{"compound": "cation-ordered wurtzite Zn₃WN₄", "system": "point defect Zr(W)", "method": "an ML model of the study of a defect (r2SCAN, against HSE06's band edges)", "remark": "further charges may be stable", "energy of formation of the defect with the Fermi energy at the gap centre, in the growth limit that favours it [eV]": 3.04}
{"compound": "triclinic CdSn₃Hg₆Bi₄Br₁₂", "space_group": "P1̄, no. 2", "method": "ML-r2SCAN+rVV10, averaged at 300 K", "avg. m_h* [m_0]": 0.63}
{"compound": "Sr3Ti14Ni7Ge10", "space_group": "I4/mcm", "method": "ML-r2SCAN, quasi-harmonic to first order", "r²SCAN orientation-averaged coefficient of linear thermal expansion at 300 K [ppm/°C]": 10.5}
{"compound": "Pt3Sb on amorphous HfO2", "method": "ML-r2SCAN meta-GGA", "remark": "a learned potential made the glass", "work per unit area to separate the interface without relaxation [J/m2]": 0.63}
{"compound": "ZrSiTe/1L WSe₂ contact", "method": "ML-r2SCAN+rVV10", "energy per unit area to separate the interface into unrelaxed slabs [J/m2]": 0.28}
{"compound": "Sm3CuGeS7", "space_group": "P63", "system": "Ge vacancy, in the growth that favours it most", "method": "ML-r2SCAN with HSE06 band edges", "remark": "further charges may be stable", "formation energy with the Fermi level at midgap [eV]": 2.57}
{"compound": "AlₓGa₁₋ₓAs (x = 0.125)/Al₀.₆₂₅Ga₀.₃₇₅As₀.₆₈₇₅P₀.₃₁₂₅ heterostructure, coherently strained to (001)-oriented In₀.₁₈₇₅Ga₀.₈₁₂₅P", "method": "ML-HSE06 + SOC", "remark": "this method failed a lab check", "band offset VBM(first layer) − VBM(second layer) [eV]": 0.49}
{"compound": "two-layer NbI₄Cl", "method": "ML-r2SCAN+rVV10", "remark": "this method failed a lab check", "work of separation W_sep [J/m2]": 0.211}